Compound	Symmetry	Functional	Remark	Highest-frequency Γ mode without LO–TO splitting [1/cm]
triclinic Li5Mn3Sb2O10	P1	ML-r2SCAN+U	without LO-TO splitting	657
tetragonal ZnCrF5	P-4c2	ML-r2SCAN+U+rVV10	without LO-TO splitting	657
tetragonal NaIrB	P4/nmm	ML-DFT (r2SCAN)	without LO-TO splitting	737
monoclinic Sr2ZnTeS5	P21	ML-DFT (r2SCAN)	without LO-TO splitting	365
RbTa(PO4)2	P-3	ML-DFT (r2SCAN)	without LO-TO splitting	1261
rhombohedral ZnInSbTe	R3m	ML-r2SCAN+rVV10	without LO-TO splitting	194
trigonal VO2	P-3m1	ML-r2SCAN+U+rVV10	without LO-TO splitting	804
CaHPO4·2H2O	Cc	ML-r2SCAN+rVV10	without LO-TO splitting	3600
tetragonal NiCaO2	I41/amd	ML-DFT (r2SCAN)	without LO-TO splitting	491
triclinic Ba4CuO5	P-1	ML-PBEsol+U	without LO-TO splitting	469
Na2CuBr3	Pnma	ML-r2SCAN+rVV10	without LO-TO splitting	197
orthorhombic InAlS3	Pnma	ML-r2SCAN+rVV10	without LO-TO splitting	432
monoclinic Zr2PtGa	P21/m	ML-DFT (r2SCAN)	without LO-TO splitting	225
Ag2ZnSiSe2S2	Pmn21	ML-DFT (r2SCAN)	without LO-TO splitting	489
monoclinic Li4FeRhO6	C2	ML-r2SCAN+U	without LO-TO splitting	631
rhombohedral CsBrO3	R3m	ML-r2SCAN+rVV10	without LO-TO splitting	796